Estimates, from a fitted model

For each compound: ML-estimated bandgap [eV]; ML-estimated energy of formation [eV/atom]; ML-estimated Debye temperature [K]
Sr0.5Ba0.5Te (Fm-3m) 3.29 -1.99 185
Ge3Sc2N6 3.33 -0.89 609
H0.9Cl6F5.1 3.56 -0.48 158
La0.95Ce0.05Br2.47Cl0.53 5.00 -2.44 183
GaAs0.97Sb0.03 1.29 -0.40 341
ordered AlSn0.5Si0.5Se3 2.10 -0.74 210
zinc mercury selenide (Zn0.59Hg0.41Se) 0.98 -0.58 200
Ba0.94Zn0.06Ga2GeTe6 0.93 -0.66 171
rubidium samarium copper sulfide (RbSm2Cu3S5) 1.97 -1.42 275
AgBiPb0.9Pd0.1Se3 0.35 -0.33 160
neodymium indium oxide (Nd3In5O12) 3.52 -2.62 415
NaP2O5 7.03 -2.42 408
Li0.16Zn0.5Ge1.84Ga0.5N3 3.16 -0.40 560
sodium magnesium tin telluride (Na2MgSn2Te6) 1.08 -0.59 140
Zn0.2Cd0.8InPSe 1.52 -0.54 238
Ag2S4GeZn 2.54 -0.49 254
Li3Ga3S4Se2 3.63 -1.18 318
tantalum hafnium sulfide (Ta0.19Hf0.81S3) 1.52 -1.37 241
iron cobalt oxide (FeCoO2) 2.52 -1.40 460
Ag2.05Sr0.9702Ba0.0098Sn0.99Se4 (I-42m) 1.22 -0.77 163
Na0.05K0.95LiSO4 7.77 -2.14 394
Nd3In0.1Ga0.9FeS7 1.46 -1.78 278
Ba1.9Ca0.1ZnSb2 0.66 -0.96 195
rubidium yttrium selenide (RbYSe2) (R-3m) 3.25 -2.00 236
BiErP2O8 4.41 -2.65 391
potassium chromium tin telluride (KCrSnTe4) 0.44 -0.51 139
GaYTeO6 4.54 -2.36 502
Gd2Te2CoRe2O14 2.57 -2.07 280
EuLaAgSe3 1.85 -1.78 207
Ca2TiMn0.4Ru0.6O6 1.28 -2.86 565
KTe2 0.95 -0.62 141
LiCe2SbS6 1.41 -1.59 260